ML-r²SCAN+rVV10 predicts that TiSi-ended Mn5Si3-type pentatitanium trisilicide (0001) with a ruthenium(0001) overlayer (remark: this method failed a lab check) has a work of separation of 4.7 J/m².

ML-r²SCAN+U and HSE06 gives TbCo(AsO4)(OH)3 [Pnma] an electronic permittivity of 3.1.

ML-r²SCAN with HSE06's shift predicts that glassy hafnium bismuth oxynitride (Hf0.9Bi0.1O1.347N0.402) (remark: a learned potential made the glass; this method failed a lab check) has an estimated Tauc gap of 3.5 eV.

ML-r²SCAN+rVV10 with HSE06 band edges predicts that Fm-3m Xe(100) on F-43m CdS(110) has a valence offset (film less substrate) of -1.7 eV.

ML-r²SCAN+U gives Ba2Hg3F10 (barium mercury fluoride) [C2/m, monoclinic] a mean electron effective mass of 0.6 electron masses.

ML-r²SCAN predicts that CePt4P2 (cerium platinum phosphide) [Pnma, orthorhombic] has an estimated band gap of 0.0 eV.

ML-r²SCAN gives RbInSb (rubidium indium antimonide) [C2/m, monoclinic] a static dielectric constant of 14.

ML-HSE06 gives AgIn16Ga15Sb32 [I-4m2] an estimated band gap of 0.0 eV.

ML-r²SCAN+rVV10 predicts that amorphous Sb53Y35Al12 oxynitride with 44% N (remark: a learned potential made the glass) has a density of 5.5 g/cm³.

ML-r²SCAN+rVV10 with HSE06 band edges gives the Va_Sb defect in ordered In0.5Al0.5Sb [C2/c, monoclinic] (Δμ at the growth limit of lowest defect ΔHf) (remark: further charges may be stable) a formation energy with Fermi level in mid gap of 2.1 eV.

ML-HSE06 gives the Va_Y defect in YZr2VO8 (yttrium zirconium vanadium oxide) [I-42m, tetragonal] (remark: further charges may be stable) a transition level above valence band (+1/0) of 1.3 eV.

ML-r²SCAN+rVV10 gives amorphous Ga51Sn28In21 oxide (remark: a learned potential made the glass) a Young's modulus of 122 GPa.

ML-r²SCAN predicts that BaScMn intermetallic [P21/m, monoclinic] has a resistivity at 300 K of 114 μΩ cm.

ML-r²SCAN predicts that a (01-12) slab of ScTaCl6 (scandium tantalum chloride) [R-3, rhombohedral] has an ionization potential of 5.2 eV.

ML-r²SCAN+rVV10 with HSE06 band edges predicts that 6H silicon carbide (10-10) grown on zinc selenide (11-20) [P63mc] has a valence offset (film less substrate) of -0.2 eV.

ML-r²SCAN+rVV10 gives amorphous Si45Ca31Al24 oxide (remark: a learned potential made the glass) a formation energy of -3.2 eV/atom.